Learned estimates of DFT results for real and hypothetical materials (not first-principles results).

magnesium bromide (0001) [P-3m1]/lead sesquioxide (10-1) [P21/c]
functional: ML-r2SCAN+rVV10 with HSE06 band edges
valence-band edge of MgBr2 above that of Pb2O3: -1.60 eV

PmZn7GaFe22O43 [R3c]
functional: ML-HSE06
remark: 4f levels left out
predicted band gap Eg: 3.02 eV